Formula & Method & n-type SBH [eV] \\
\hline
TiAl(101) on Si-ended La2SiO5(010) (X1 oxyorthosilicate structure) & ML-r2SCAN+rVV10 with HSE06 band edges & 1.58 \\
Sb(0001)/Hf-terminated orthorhombic perovskite-type SrHfO$_{3}$(101) interface & ML-r2SCAN+rVV10 with HSE06 band edges & 3.44 \\
Sb(0001)/TiO$_{2}$(110) (brookite type) interface & ML-r2SCAN+rVV10 with HSE06 band edges & 0.55 \\
Cu(111)/rock salt-type MgO(110) interface & ML-r2SCAN+rVV10 with HSE06 band edges & 3.15 \\
Pt$_{3}$Sn(111)/wolframite-type ZnWO$_{4}$(010) interface & ML-r2SCAN+rVV10 with HSE06 band edges & 0.99 \\
Li(110) on WO3(−101) (monoclinic tungsten trioxide structure) & ML-r2SCAN+rVV10 with HSE06 band edges & -0.09 \\
In(101)/fluorite-type BaF$_{2}$(111) interface & ML-r2SCAN+rVV10 with HSE06 band edges & 3.01 \\
Nb(110)/sinoite-type Si$_{2}$N$_{2}$O(010) interface & ML-r2SCAN+rVV10 with HSE06 band edges & 3.69 \\
Pb(001) on Sr-ended SrHfO3(010) (orthorhombic perovskite structure) & ML-r2SCAN+rVV10 with HSE06 band edges & 2.82 \\
Mo(110)/scheelite-type CaMoO$_{4}$(001) interface & ML-r2SCAN+rVV10 with HSE06 band edges & 0.64 \\
Fe(110)/orthorhombic perovskite-type YAlO$_{3}$(001) interface & ML-r2SCAN+rVV10 with HSE06 band edges & 3.18 \\
Sc(0001)/SiC(110) (zinc blende type) interface & ML-r2SCAN+rVV10 with HSE06 band edges & 0.61 \\